Machine-learning estimates, not calculations

Calculations on Tm(10-11) [P6_3/mmc] grown on TmNiSb(110) [F-43m] with ML-estimated r²SCAN+rVV10 (remark: this method failed a lab check: work of separation) yield a work per unit area to separate the interface into two free surfaces of 2.5 J m-2.
Calculations on Ag(100) [Fm-3m] grown on LuNiSb(100) [F-43m] with ML-estimated r²SCAN+rVV10 (remark: this method failed a lab check: work of separation) yield a work per unit area to separate the interface into two free surfaces of 1.8 J m-2.
Calculations on HfGe2(010) [Cmcm] grown on VN(100) [Fm-3m] with ML-estimated r²SCAN+rVV10 yield a work per unit area to separate the interface into two free surfaces of 2.1 J m-2.
With ML-estimated r²SCAN+rVV10, we obtain for SrO(100) [Fm-3m] grown on ZnGa2O4(100) [Fd-3m] a work per unit area to separate the interface into two free surfaces of 1.2 J m-2.
Calculations on HfTe3(001) [P2_1/m] grown on ThGe(100) [Fm-3m] with ML-estimated r²SCAN+rVV10 yield a work per unit area to separate the interface into two free surfaces of 1 J m-2.
With ML-estimated r²SCAN+rVV10, we obtain for MnPd(110) [P4/mmm] grown on Ta2Ni(101) [I4/mcm] a work per unit area to separate the interface into two free surfaces of 4 J m-2.
With ML-estimated r²SCAN+rVV10, we obtain for MgAu(100) [Pm-3m] grown on BiScO3(010) [Cc] (remark: this method failed a lab check: work of separation) a work per unit area to separate the interface into two free surfaces of 2.3 J m-2.
With ML-estimated r²SCAN+rVV10, we obtain for Nb3Te(110) [Pm-3n] grown on CaTiO3(001) [Pnma] (remark: this method failed a lab check: work of separation) a work per unit area to separate the interface into two free surfaces of 2.4 J m-2.
With ML-estimated r²SCAN+rVV10, we obtain for BeTe(100) [F-43m] grown on CaS(100) [Fm-3m] a work per unit area to separate the interface into two free surfaces of 0.9 J m-2.
With ML-estimated r²SCAN+rVV10, we obtain for Pt(111) [Fm-3m] grown on In2O3(100) [Ia-3] (remark: this method failed a lab check: work of separation) a work per unit area to separate the interface into two free surfaces of 1.7 J m-2.
Calculations on F-43m BP(111)A on R-3m Al4C3(0001) with ML-estimated r²SCAN+rVV10 yield a work per unit area to separate the interface into two free surfaces of 1.8 J m-2.
Calculations on HoAs(100) [Fm-3m] grown on Ba2SnO4(001) [I4/mmm] with ML-estimated r²SCAN+rVV10 (remark: this method failed a lab check: work of separation) yield a work per unit area to separate the interface into two free surfaces of 1.3 J m-2.
With ML-estimated r²SCAN+rVV10, we obtain for Nb2Se3(10-1) [P2_1/m] grown on Ta3Al2C(110) [P4_132] a work per unit area to separate the interface into two free surfaces of 1.9 J m-2.
Calculations on F-43m GaAs(100) on P63mc PbI2(0001) with ML-estimated r²SCAN+rVV10 yield a work per unit area to separate the interface into two free surfaces of 0.2 J m-2.
With ML-estimated r²SCAN+rVV10, we obtain for SrGa4O7(100) [C2/c] grown on Ga2O3(01-12) [R-3c] a work per unit area to separate the interface into two free surfaces of 1.9 J m-2.
With ML-estimated r²SCAN+rVV10, we obtain for Mo2N(001) [I4_1/amd] grown on LaZn5(10-10) [P6/mmm] a work per unit area to separate the interface into two free surfaces of 2.8 J m-2.
With ML-estimated r²SCAN+rVV10, we obtain for Sn(100) [I4_1/amd] grown on CaWO4(101) [I4_1/a] (remark: this method failed a lab check: work of separation) a work per unit area to separate the interface into two free surfaces of 0.4 J m-2.
Calculations on Pd(100) [Fm-3m] grown on MgTe(10-10) [P6_3mc] with ML-estimated r²SCAN+rVV10 (remark: this method failed a lab check: work of separation) yield a work per unit area to separate the interface into two free surfaces of 1.7 J m-2.
With ML-estimated r²SCAN+rVV10, we obtain for ThNi2(0001) [P6/mmm] grown on Zr2Se(100) [Pnnm] a work per unit area to separate the interface into two free surfaces of 3 J m-2.
Calculations on Nb5Te4(100) [I4/m] grown on Be(10-10) [P6_3/mmc] with ML-estimated r²SCAN+rVV10 yield a work per unit area to separate the interface into two free surfaces of 0.7 J m-2.
Calculations on P63/mmc MoSe2(0001) on Fm-3m CaSe(100) with ML-estimated r²SCAN+rVV10 yield a work per unit area to separate the interface into two free surfaces of 0.3 J m-2.
With ML-estimated r²SCAN+rVV10, we obtain for Ti(0001) on Y-ended YB2(11−21) (aluminium diboride structure) (remark: this method has passed no lab check, and failed one on pairs that react) a reversible work per unit area to separate the interface into two free surfaces of 2.6 J m-2.
Calculations on Cmcm Nb2B3(111) on Im-3m W(100) with ML-estimated r²SCAN+rVV10 yield a work per unit area to separate the interface into two free surfaces of 5.1 J m-2.
Calculations on the Pb(001)–YF3(010) (β-YF3 structure) interface with ML-estimated r²SCAN+rVV10 (remark: this method failed a lab check: a work of adhesion's change between two substrates) yield a reversible work per unit area to separate the interface into two free surfaces of 0.3 J m-2.
With ML-estimated r²SCAN+rVV10, we obtain for the Pt(111)–LiTaO3(11−20) (lithium niobate structure) interface (remark: this method failed a lab check: a work of adhesion's change between two substrates) a reversible work per unit area to separate the interface into two free surfaces of 1.3 J m-2.
Calculations on Fm-3m KI(110) on Pnma LaLuO3(100) with ML-estimated r²SCAN+rVV10 yield a work per unit area to separate the interface into two free surfaces of 0.5 J m-2.
With ML-estimated r²SCAN+rVV10, we obtain for TiW(111) [Fd-3m] [bcc (111)] grown on Ga(001) [Cmce] a work per unit area to separate the interface into two free surfaces of 4.2 J m-2.
Calculations on Cu(111) [Fm-3m] grown on FeNi(001) [P4/mmm] with ML-estimated r²SCAN+rVV10 yield a work per unit area to separate the interface into two free surfaces of 3.4 J m-2.
With ML-estimated r²SCAN+rVV10, we obtain for Nb3B2(110) [P4/mbm] grown on BaAu2O4(112) [I4_1/a] (remark: this method failed a lab check: work of separation) a work per unit area to separate the interface into two free surfaces of 6.3 J m-2.
With ML-estimated r²SCAN+rVV10, we obtain for TiSe(10-10) [P6_3/mmc] grown on Cr5B3(001) [I4/mcm] a work per unit area to separate the interface into two free surfaces of 3.5 J m-2.
With ML-estimated r²SCAN+rVV10, we obtain for Ru(0001) [P6_3/mmc] grown on K2PdCl4(100) [P4/mmm] (remark: this method failed a lab check: work of separation) a work per unit area to separate the interface into two free surfaces of 0.7 J m-2.
With ML-estimated r²SCAN+rVV10, we obtain for Pm-3m LaPd3(100) on Im-3m K(100) a work per unit area to separate the interface into two free surfaces of 1.3 J m-2.